Nb2Te6Ni in bilayer form
functional: ML-r²SCAN+rVV10
remark: this method failed a lab check
work of separation: 0.353 J/m²

ZrSeTe in bilayer form
functional: ML-r²SCAN+rVV10
remark: this method failed a lab check
work of separation: 0.300 J/m²

bilayer TaNiTe3
functional: ML-r²SCAN+rVV10
remark: this method failed a lab check
work of separation: 0.351 J/m²

WS2 in bilayer form
functional: ML-r²SCAN+rVV10
remark: this method failed a lab check
work of separation: 0.344 J/m²

PtCdSe4 in bilayer form
functional: ML-r²SCAN+rVV10
remark: this method failed a lab check
work of separation: 0.391 J/m²

LiAsH2O2 in bilayer form
functional: ML-r²SCAN+rVV10
remark: this method failed a lab check
work of separation: 0.193 J/m²

Cd3In2S6 in bilayer form
functional: ML-r²SCAN+rVV10
remark: this method failed a lab check
work of separation: 0.435 J/m²

NbTe3 in bilayer form
functional: ML-r²SCAN+rVV10
remark: this method failed a lab check
work of separation: 0.409 J/m²

PbF4 in bilayer form
functional: ML-r²SCAN+rVV10
remark: this method failed a lab check
work of separation: 0.437 J/m²

WCuTeO6 in bilayer form
functional: ML-r²SCAN+rVV10
remark: this method failed a lab check
work of separation: 0.522 J/m²

two-layer MgCl2 (bulk space group 164)
functional: ML-r²SCAN+rVV10
remark: this method failed a lab check
work of separation: 0.168 J/m²

CrOBr in bilayer form
functional: ML-r²SCAN+rVV10
remark: this method failed a lab check
work of separation: 0.251 J/m²

bilayer Bi
functional: ML-r²SCAN+rVV10
remark: this method failed a lab check
work of separation: 0.374 J/m²

FeOI in bilayer form
functional: ML-r²SCAN+rVV10
remark: this method failed a lab check
work of separation: 0.258 J/m²

AcOBr in bilayer form
functional: ML-r²SCAN+rVV10
remark: this method failed a lab check
work of separation: 0.345 J/m²

Li3TeO3(OH) in bilayer form
functional: ML-r²SCAN+rVV10
remark: this method failed a lab check
work of separation: 0.290 J/m²

bilayer Ni3GeTe6
functional: ML-r²SCAN+rVV10
remark: this method failed a lab check
work of separation: 0.512 J/m²

CrOCl in bilayer form
functional: ML-r²SCAN+rVV10
remark: this method failed a lab check
work of separation: 0.238 J/m²

CrSBr in bilayer form
functional: ML-r²SCAN+rVV10
remark: this method failed a lab check
work of separation: 0.239 J/m²

SnF4 in bilayer form
functional: ML-r²SCAN+rVV10
remark: this method failed a lab check
work of separation: 0.472 J/m²

Na2Sn(OH)6 in bilayer form
functional: ML-r²SCAN+rVV10
remark: this method failed a lab check
work of separation: 0.434 J/m²

In3Se4 in bilayer form
functional: ML-r²SCAN+rVV10
remark: this method failed a lab check
work of separation: 0.324 J/m²

RbAlP2Te6 in bilayer form
functional: ML-r²SCAN+rVV10
remark: this method failed a lab check
work of separation: 0.259 J/m²

two-layer NbAs2Br2 (bulk space group 12)
functional: ML-r²SCAN+rVV10
remark: this method failed a lab check
work of separation: 0.244 J/m²

Ta2CuS4 in bilayer form
functional: ML-r²SCAN+rVV10
remark: this method failed a lab check
work of separation: 0.400 J/m²

KC3H3O3 in bilayer form
functional: ML-r²SCAN+rVV10
remark: this method failed a lab check
work of separation: 0.223 J/m²

GaSnTe in bilayer form
functional: ML-r²SCAN+rVV10
remark: this method failed a lab check
work of separation: 0.243 J/m²

LiTaI6 in bilayer form
functional: ML-r²SCAN+rVV10
remark: this method failed a lab check
work of separation: 0.225 J/m²

bilayer LuSBr
functional: ML-r²SCAN+rVV10
remark: this method failed a lab check
work of separation: 0.220 J/m²

SmOBr in bilayer form
functional: ML-r²SCAN+rVV10
remark: this method failed a lab check
work of separation: 0.279 J/m²

Zr5P2Te4 in bilayer form
functional: ML-r²SCAN+rVV10
remark: this method failed a lab check
work of separation: 0.381 J/m²

Ti5P2Te4 in bilayer form
functional: ML-r²SCAN+rVV10
remark: this method failed a lab check
work of separation: 0.379 J/m²